Estimated by a model fitted to DFT

zinc blende gallium monoarsenide [F-43m, #216], vanadium interstitial defect next to In on the Ga site / surrogate HSE (remark: shallow levels aren't counted) / transition level above valence band (+1/0): 1.17 eV
zinc-blende GaP [F-43m], Ti on Ga's site next to interstitial H / ML-estimated HSE (remark: shallow levels aren't counted) / transition level above valence band (0/-1): 1.65 eV
β-Si3N4 [P63/m], Ge on Si's site next to Ta on Si's site / estimated HSE (remark: shallow levels aren't counted) / transition level above valence band (-1/-2): 4.67 eV
ordered Hf0.5Zr0.5O2 [Pc, #7], Cu_{Hf}-Al_{Hf}, ordered arrangement of the alloy atoms / ML-estimated HSE / binding energy (positive if they attract) (Al_Hf(-1) + Cu_Hf(-3) → Al_Hf–Cu_Hf(-4)): 0.03 eV
bixbyite indium sesquioxide [Ia-3, #206], Mo_{In}-C_{In} / surrogate HSE (remark: shallow levels aren't counted) / transition level above valence band (+2/+1): 2.42 eV
calcium difluoride [Fm-3m, #225], Na_{Ca}-Li_{Ca} / ML-estimated HSE / binding energy (positive if they attract) (Li_Ca(-1) + Na_Ca(-1) → Li_Ca–Na_Ca(-2)): -0.22 eV
boron monoarsenide [F-43m, #216], Sb interstitial migration, zinc-blende, charge state +3 / ML-estimated r²SCAN / migration barrier: 2.62 eV
o-hafnium dioxide [Pca2_1, #29], As_{O}-Al_{Hf} / ML-predicted HSE (remark: shallow levels aren't counted) / transition level above valence band (+4/+2): 2.08 eV
β-gallia [C2/m, #12], V_{Ga}-Li_{Ga} / ML-predicted HSE / binding energy (positive if they attract) (Li_Ga(-1) + v_Ga(+1) → Li_Ga–v_Ga(0)): 1.21 eV
aluminium nitride [P6_3mc, #186], migration of the P_{Al}–V_{Al} pair, wurtzite, charge state -3 / surrogate HSE / migration barrier: 3.11 eV
wurtzite gallium mononitride, Y_{Ga}-C_{Ga} / ML-HSE (remark: shallow levels aren't counted) / transition level above valence band (+2/+1): 0.35 eV
2H-WS2 [P63/mmc], Cd on W's site next to Mo on W's site / ML-estimated HSE (remark: shallow levels aren't counted) / transition level above valence band (0/-1): 0.31 eV
3C-carborundum [F-43m, #216], K_{i}-Mo_{Si} / ML-HSE / binding energy (positive if they attract) (between neutral defects): 0.38 eV
zinc telluride [F-43m, #216], Ga interstitial migration, zinc-blende, charge state +1 / ML-predicted HSE / migration barrier: 0.98 eV
hafnium(IV) silicate [I4_1/amd, #141], Ni_{i}-Si_{Hf} / ML-HSE (remark: shallow levels aren't counted) / transition level above valence band (0/-1): 4.99 eV
periclase (magnesium monoxide), Ni_{i}-F_{O} / ML-estimated HSE (remark: shallow levels aren't counted) / transition level above valence band (+2/+1): 3.42 eV
m-zirconium oxide, Fe_{i}-Al_{Zr} / ML-predicted HSE / binding energy (positive if they attract) (Al_Zr(-1) + Fe_i(-1) → Al_Zr–Fe_i(-2)): 0.44 eV
anatase titanium(IV) oxide [I4_1/amd, #141], Mn_{i}-H_{i} / ML-estimated HSE (remark: shallow levels aren't counted) / transition level above valence band (+4/+3): 1.92 eV
α-quartz SiO2 [P3221], Ag on Si's site next to F on O's site / ML-estimated HSE / binding energy (positive if they attract) (Ag_Si(-1) + F_O(+1) → Ag_Si–F_O(0)): 3.14 eV
rhombohedral LaAlO3 [R-3c], Mo on La's site next to S on O's site / ML-estimated HSE / binding energy (positive if they attract) (Mo_La(+3) + S_O(+4) → Mo_La–S_O(+7)): -0.93 eV
zinc(II) sulfide [F-43m, #216], Ti interstitial migration, zinc-blende, charge state +2 / estimated HSE / migration barrier: 1.31 eV
cubic diamond (carbon), P_{C}-Cl_{C} / ML-estimated HSE / binding energy (positive if they attract) (between neutral defects): 2.14 eV
ordered Si0.5Ge0.5 [F-43m, #216], Re interstitial migration, ordered zinc-blende, charge state 0 / surrogate r²SCAN / migration barrier: 1.42 eV
tungsten(IV) selenide [P6_3/mmc, #194], Cu interstitial migration, bulk 2H, charge state +1 / ML-estimated HSE / migration barrier: 0.68 eV
α-aluminium oxide [R-3c, #167], N_{i}-Hf_{Al} / ML-estimated HSE / binding energy (positive if they attract) (between neutral defects): 4.59 eV
beryllium monoxide [P6_3mc, #186], migration of the Lu_{Be}–V_{Be} pair, wurtzite, charge state -1 / ML-r²SCAN / migration barrier: 2.47 eV
gallium(III) antimonide [F-43m, #216], migration of the Si_{Ga}–V_{Ga} pair, zinc-blende, charge state -2 / estimated HSE / migration barrier: 1.93 eV
hexagonal La2O3 [P-3m1], interstitial C next to interstitial Fe / surrogate HSE / binding energy (positive if they attract) (C_i(+4) + Fe_i(+2) → C_i–Fe_i(+6)): -0.76 eV
2H-molybdenum(IV) sulfide, P_{S}-Br_{S} / estimated HSE / binding energy (positive if they attract) (Br_S(+1) + P_S(-1) → Br_S–P_S(0)): 0.39 eV
ZrSiO4 [I41/amd], Sr on Zr's site next to Ta on Si's site / surrogate HSE (remark: shallow levels aren't counted) / transition level below conduction band (-1/-2): 0.56 eV